Machine-learning estimates, not calculations

{"formula": "tetragonal Nb₅Si₃(100) with a CsCl-type TbZn(100) overlayer", "xc": "ML-predicted r²SCAN+rVV10", "work of separation [J/m^2]": 3.39}
{"formula": "α-MoGe₂(101) with a cubic LaSn₃(100) overlayer", "xc": "ML-predicted r²SCAN+rVV10", "work of separation [J/m^2]": 2.16}